Estimates for ideal, clean interfaces

| compound | functional | remark | result |
|---|---|---|---|
| Li (110) in contact with MoC (10−10) (tungsten carbide type) | estimated r²SCAN+rVV10 | this method has passed no lab check, and failed one on pairs that react | reversible work per unit area to separate the interface into two free surfaces 2.97 J/m^2 |
| Na (110) (Im-3m)/CaTi2O4 (001) (Cmcm) | estimated r²SCAN+rVV10 | - | work per unit area to separate the interface into two free surfaces 0.64 J/m^2 |
| RuSb2 (110) (Pnnm)/RbTbSe2 (10-14) (R-3m) | estimated r²SCAN+rVV10 | - | work per unit area to separate the interface into two free surfaces 0.43 J/m^2 |
| TbZn (111) (Pm-3m)/WN (0001) (P-6m2) | estimated r²SCAN+rVV10 | - | work per unit area to separate the interface into two free surfaces 4.64 J/m^2 |
| PdCu3 (110) (Pm-3m)/Mo3Ge (100) (Pm-3n) | estimated r²SCAN+rVV10 | - | work per unit area to separate the interface into two free surfaces 4.13 J/m^2 |
| PrMg (100) (Pm-3m)/NbN (100) (Fm-3m) | estimated r²SCAN+rVV10 | - | work per unit area to separate the interface into two free surfaces 2.07 J/m^2 |
| LuS (100) (Fm-3m)/TaB2 (10-11) (P6/mmm) | estimated r²SCAN+rVV10 | - | work per unit area to separate the interface into two free surfaces 1.85 J/m^2 |
| Ta5Si3 (110) (I4/mcm)/PtCoO2 (0001) (R-3m) | estimated r²SCAN+rVV10 | - | work per unit area to separate the interface into two free surfaces 6.88 J/m^2 |
| Nb3Te (111) (Pm-3n)/Cd2GeAs4 (100) (Pnma) | estimated r²SCAN+rVV10 | this method failed a lab check: work of separation | work per unit area to separate the interface into two free surfaces 2.82 J/m^2 |
| YRh2 (111) (Fd-3m)/Re (0001) (P6_3/mmc) | estimated r²SCAN+rVV10 | - | work per unit area to separate the interface into two free surfaces 3.89 J/m^2 |
| Fm-3m VN(100) on Pm-3m KMgF3(100) | estimated r²SCAN+rVV10 | this method failed a lab check: work of separation | work per unit area to separate the interface into two free surfaces 1.2 J/m^2 |
| ZrB2 (10-11) (P6/mmm)/LaRu2 (111) (Fd-3m) | estimated r²SCAN+rVV10 | - | work per unit area to separate the interface into two free surfaces 3.17 J/m^2 |
| P-3m1 HfS2(0001) on Fd-3m C(100) | estimated r²SCAN+rVV10 | - | work per unit area to separate the interface into two free surfaces 1.56 J/m^2 |
| ErMg (111) (Pm-3m)/SrCN2 (11-20) (R-3m) | estimated r²SCAN+rVV10 | this method failed a lab check: work of separation | work per unit area to separate the interface into two free surfaces 1.28 J/m^2 |
| Al (100) (Fm-3m)/YSi2 (11-20) (P6/mmm) | estimated r²SCAN+rVV10 | - | work per unit area to separate the interface into two free surfaces 1.53 J/m^2 |
| Pt2Ge (11-21) (P-62m)/TiO2 (101) (I4_1/amd) | estimated r²SCAN+rVV10 | this method failed a lab check: work of separation | work per unit area to separate the interface into two free surfaces 0.88 J/m^2 |